The tabulated ML-estimated transverse acoustic velocity of Mn2Fe1.3Co0.7P2 is 3.48 km/s.